Rough figures, taken from calculations and perturbed at random.

Applied to the indium–phosphorus complex (InSi–PSi) in diamond cubic Si (Fd-3m, No. 227), approximate hybrid DFT (HSE06) gives the pair binding energy (> 0 is attractive) for neutral pair from neutral constituents as about 1.43 eV.
For the pair binding energy (> 0 is attractive) for neutral pair from neutral constituents of the gold–carbon complex (AuSi–CSi) in c-Si, approximate hybrid DFT (HSE06) yields about 0.88 eV.
Entry for GeS on GaSe: approximate r²SCAN+rVV10 with HSE06 band edges CBM of the top layer relative to the bottom layer = about 0.1 eV.
For the energy to transfer the dopant from the Al₀.₂₅Ga₀.₇₅N interior to the interface for Sc in place of Al or Ga at the interface of Al0.25Ga0.75N on GaN(0001) (0.95×10¹⁴ per cm²), the approximate DFT (r2SCAN) value is 0.0 eV.
